- CdS1−xTex (x = 0.25)/MgSe1−xTex (x = 0.75) heterojunction (substrate: CdS0.625Se0.375(001)): ML-HSE06 + SOC (remark: this method failed a lab check) valence band offset of CdS0.75Te0.25 with respect to MgSe0.25Te0.75 -0.15 eV
- AuHfO3 (Cmmm): ML-HSE06 estimated band gap 0.11 eV
- a-Fe–Zr–P (54 at.% Fe, 24 at.% Zr and 22 at.% P): ML-r2SCAN (remark: a learned potential made the glass) volumetric mass density 6.77 g cm⁻³
- InxGa1−xP (x = 0.75)/InxAl1−xP (x = 0.3125) heterojunction (substrate: GaAs(001)): ML-HSE06 + SOC (remark: this method failed a lab check) conduction band offset of In0.3125Al0.6875P with respect to In0.75Ga0.25P 0.08 eV
- C7H7ClO2S (P21/c): ML-evGW0 estimated band gap 6.18 eV
- Ru2SnZn (C2/m): ML-r2SCAN electrical resistivity at 300 K 22.1 μΩ cm
- C7Ga5Ir9Mg3 (P41212), single Mg ↔ Ir site swap, charge: 0: ML-r2SCAN swap energy ΔE_swap for two nearby atoms 2.00 eV
- kesterite-type Cu2MgSe4Sn, Cu_{Mg}, growth conditions giving the lowest defect formation energy: ML-r2SCAN with HSE06 band edges (remark: further charges may be stable) formation energy (EF = Eg/2) 0.28 eV
- O5Si2Sr (Cm): ML-HSE06 (remark: without LO-TO splitting) highest-frequency Γ mode without LO–TO splitting 1112 cm⁻¹
- FeNi6In (Fm-3m): ML-r2SCAN unscreened plasma frequency 4.94 eV
- BaSnO3/YInO3 heterojunction (substrate: AgNbO3(001)): an ML model of a dielectric-dependent hybrid + SOC (remark: this method failed a lab check) valence band offset of BaSnO3 with respect to YInO3 -0.85 eV
- AlxGa1−xAs (x = 0.375)/In0.1875Al0.0625Ga0.75As0.125Sb0.875 heterojunction (substrate: Ge(110)): ML-HSE06 + SOC (remark: this method failed a lab check) conduction band offset of In0.1875Al0.0625Ga0.75As0.125Sb0.875 with respect to Al0.375Ga0.625As -0.38 eV
- GaMg3NiY2 (P3m1): ML-r2SCAN unscreened plasma frequency 3.16 eV
- AlAsRe2 (P4/mmm): ML-r2SCAN estimated band gap 0.00 eV
- Ca3F8Zn (Pm-3m), Ca_{Zn}: ML-DD-RSH-CAM (remark: further charges may be stable) E(0/+1) - E_VBM 2.75 eV
- NaCl(001)/Na(110) interface: ML-r2SCAN+rVV10 (remark: this method failed a lab check) work of separation (WoS) 0.19 J m⁻²
- BaNbF6 (P42/mcm): ML-HSE06 high-frequency dielectric constant ε∞ 2.16
- Ge2O7Sc2 (Pca21), temperature: 300: ML-r2SCAN lattice contribution to the thermal conductivity at 300 K (directional average, single isotope per element, r2SCAN + BTE) 3.7 W/(m K)
- trigonal Ti2O(01-11) on top of cubic SnF3(110): ML-r2SCAN+rVV10 with HSE06 band edges (remark: this method failed a lab check) ΦBn 1.18 eV
- ZnxCd1−xSe (x = 0.6875)/Zn0.5625Cd0.1875Mg0.25S0.4375Se0.125Te0.4375 heterojunction (substrate: GaAs(001)): ML-HSE06 + SOC (remark: this method failed a lab check) valence band offset of Zn0.6875Cd0.3125Se with respect to Zn0.5625Cd0.1875Mg0.25S0.4375Se0.125Te0.4375 -0.36 eV
- crystalline MoWN2/amorphous HfO2: ML-r2SCAN (remark: a learned potential made the glass) ideal work of separation with unrelaxed surfaces 2.46 J m⁻²
- Mg3O4V (100) surface (Pm-3m): ML-r2SCAN energy of chlorine adsorption with the regularized-restored SCAN (r²SCAN) functional -2.07 eV
- Ge7S8 (Imm2): ML-r2SCAN and r2SCAN+rVV10 high-frequency dielectric constant ε∞ 9.6
- Br6Cs2ErIn (I4/m): ML-r2SCAN+rVV10 bulk elastic modulus 18.6 GPa
- ZnZrO3 (R-3c), Zr vacancy: ML-r2SCAN with HSE06 band edges (remark: further charges may be stable) E(0/+1) - E_VBM 1.27 eV
- AsCe6O12 (R-3): ML-r2SCAN E_f -3.44 eV/atom
- CaZnPH (Cm): ML-r2SCAN effective mass of a hole (m*h) 0.50 m_e
- Ca3Cu9K2P7Te6W4 (12-30) surface (P-6): ML-r2SCAN+rVV10 E_surf 0.69 J m⁻²
- Co2Li3Rh (P4/mmm): ML-r2SCAN unscreened plasma frequency 5.31 eV
- O6Pb2SbSc (R3), neutral V_{O}, under oxygen-rich conditions: ML-r2SCAN formation energy E_f 3.90 eV
- BaAlSi3Ge4H10 (P3m1), at 300 K: ML-r2SCAN lattice thermal conductivity κl in the absence of isotopic disorder 3.5 W/(m K)
- Cu2MnPaO6 (P1): ML-r2SCAN+U E_f -2.10 eV/atom